Rough figures, taken from calculations and perturbed at random

| compound | space group | case | method | remark | result |
|---|---|---|---|---|---|
| α-Al2O3 | R-3c | Ga on Al's site next to Hf on Al's site | approximate HSE06 | - | (+/-) defect level above the top of the valence band 5.7 eV |
| monoclinic hafnia | P2_1/c | pair made of C on the O site and an interstitial H atom | approximate HSE06 | - | (3+/+) defect level above the top of the valence band 2.67 eV |
| antiferrodistortive STO | - | pair made of Mg on the Ti site and Na on the Sr site | approximate HSE06 | sensitive to the host's soft mode; the perfect host can distort, which the reference lacks; the host may rearrange around Mg_Ti–Na_Sr(0); the host may rearrange around Mg_Ti–Na_Sr(-1) | (0/-) defect level above the top of the valence band 0.35 eV |
| gallium arsenide | - | pair made of an As-on-Ga antisite and C on the As site | approximate HSE06 | - | (+/0) defect level above the top of the valence band 0.63 eV |
| hexagonal lanthana | P-3m1 | pair made of Si on the La site and an O monovacancy | approximate HSE06 | - | (2+/+) defect level above the top of the valence band 4.64 eV |
| ordered Hf0.5Zr0.5O2 | Pc | N on the O site, an ordered alloy | approximate HSE06 | - | (+/-) defect level above the top of the valence band 2.47 eV |
| wurtzite AlN | P63mc | C on N's site next to Hf on Al's site | approximate HSE06 | - | (3+/+) defect level above the top of the valence band 0.13 eV |
| beta-gallium(III) oxide | C2/m | pair made of Hf on the Ga site and N on the O site | approximate HSE06 | - | (+/0) defect level above the top of the valence band 1.93 eV |
| 4H-silicon carbide | - | pair made of F on the C site and an interstitial N atom | approximate HSE06 | F_C–N_i(+2) can rearrange into a lower defect; F_C–N_i can rearrange into a lower defect | (2+/+) defect level above the top of the valence band 0.3 eV |
| monoclinic ZrO2 | P21/c | Nb on Zr's site next to Si on Zr's site | approximate HSE06 | some electrons of Nb_Zr–Si_Zr(-2) may be the host's own | (2-/3-) defect level above the top of the valence band 4.48 eV |
| diamond cubic Si | Fd-3m | Ge on Si's site next to N on Si's site | approximate HSE06 | - | (0/-) defect level above the top of the valence band 1.36 eV |
| rhombohedral LAO | R-3c | Mg on the Al site | approximate HSE06 | - | (0/-) defect level above the top of the valence band -0.19 eV |